Task: estimate the ML-HSE06 hybrid DFT result for a N-for-O substitution in α-lanthanum metaborate (remark: further charges may be stable).
Answer: transition level above valence band (0/-1) 2.63 eV

Q: What does ML-r²SCAN with HSE06 band edges give for a Be-for-La substitution in K₂LaAg(BO₃)₂ in P2₁/c (remark: further charges may be stable)?
A: The transition level above valence band (0/-1) is 1.49 eV.

Task: estimate the ML-DD-RSH-CAM result for Al on Zr's site in Ba2Zr7O16 in R-3 (remark: further charges may be stable).
Answer: transition level above valence band (0/-1) 1.99 eV

Task: estimate the ML-r²SCAN with HSE06 band edges result for an O-for-As substitution in CaGa₂As₂ in P6₃/mmc (remark: further charges may be stable).
Answer: transition level above valence band (0/-1) 0.01 eV

Q: What does ML-r²SCAN+rVV10 with HSE06 band edges give for a Ru-for-In substitution in indium phosphide in F4̄3m (remark: further charges may be stable)?
A: The transition level above valence band (0/-1) is 1.28 eV.

Task: estimate the ML-r²SCAN with HSE06 band edges result for a P-for-S substitution in silver copper sulfide in Pnma (remark: further charges may be stable).
Answer: transition level above valence band (0/-1) 0.17 eV

Task: estimate the ML-r²SCAN with HSE06 band edges result for N on O's site in Pb2(BO3)Br in P321 (remark: further charges may be stable).
Answer: transition level above valence band (0/-1) 1.57 eV

Task: estimate the ML-DD-RSH-CAM result for a Te vacancy in zinc telluride in P3m1 (remark: further charges may be stable).
Answer: transition level above valence band (0/-1) 1.82 eV

Task: estimate the ML-DD-RSH-CAM result for antisite Sr on the S sublattice in strontium thiogallate in Cccm (remark: further charges may be stable).
Answer: transition level above valence band (0/-1) 3.73 eV

Q: What does ML-PBE0 give for a N-for-O substitution in Hf₄Ti₃SiO₁₆ in Fdd2 (remark: further charges may be stable)?
A: The transition level above valence band (0/-1) is 2.16 eV.

Task: estimate the ML-DD-RSH-CAM result for an As vacancy in CdInAsTe in R3m (remark: further charges may be stable).
Answer: transition level above valence band (0/-1) 0.74 eV

Q: What does ML-r²SCAN with HSE06 band edges give for C on P's site in BaAgP in P63/mmc (remark: further charges may be stable)?
A: The transition level above valence band (0/-1) is 0.12 eV.

Task: estimate the ML-HSE06 hybrid DFT result for a F-for-O substitution in CdSn₂O₅ in Cmcm (remark: further charges may be stable).
Answer: transition level above valence band (0/-1) 2.88 eV

Q: What does ML-HSE06 hybrid DFT give for a Te vacancy in Ag₂YAlTe₄ in I4̄ (remark: further charges may be stable)?
A: The transition level above valence band (0/-1) is 1.58 eV.

Q: What does ML-HSE06 hybrid DFT give for a Si-for-N substitution in C₆H₁₆N₆NiS₂ in P1̄ (remark: further charges may be stable)?
A: The transition level above valence band (0/-1) is 2.14 eV.

Task: estimate the ML-HSE06 hybrid DFT result for a Cr-for-Sn substitution in ordered AgSn₀.₅Ge₀.₅S₂ in Ama2 (remark: further charges may be stable).
Answer: transition level above valence band (0/-1) 1.48 eV

Task: estimate the ML-HSE06 hybrid DFT result for a Be-for-Al substitution in alumina in C2/m (remark: further charges may be stable).
Answer: transition level above valence band (0/-1) 1.00 eV

Task: estimate the ML-r²SCAN+rVV10 with HSE06 band edges result for Li on Mg's site in Mg4Hg3TeSe3S3 in P1 (remark: further charges may be stable).
Answer: transition level above valence band (0/-1) 0.33 eV

Q: What does ML-r²SCAN+rVV10 with HSE06 band edges give for a Pb-for-Bi substitution in KSrHgBi in F4̄3m (remark: further charges may be stable)?
A: The transition level above valence band (0/-1) is 0.09 eV.

Task: estimate the ML-DD-RSH-CAM result for N vacancy in CaMg3TiN4 in I41/a (remark: further charges may be stable).
Answer: transition level above valence band (0/-1) 3.50 eV

Q: What does ML-r²SCAN+rVV10 with HSE06 band edges give for a Bi-for-Te substitution in YAgTe₂ in P4̄2₁m (remark: further charges may be stable)?
A: The transition level above valence band (0/-1) is 0.22 eV.

Task: estimate the ML-r²SCAN+rVV10 with HSE06 band edges result for a Th-for-Sr substitution in strontium arsenide in R3̄c (remark: further charges may be stable).
Answer: transition level above valence band (0/-1) 1.78 eV

Task: estimate the ML-r²SCAN with HSE06 band edges result for N on O's site in InAlO3 in P63/mmc (remark: further charges may be stable).
Answer: transition level above valence band (0/-1) 2.15 eV

Task: estimate the ML-r²SCAN with HSE06 band edges result for an Al-for-Se substitution in CuZn₂InSe₄ in I4̄2m (remark: further charges may be stable).
Answer: transition level above valence band (0/-1) 1.25 eV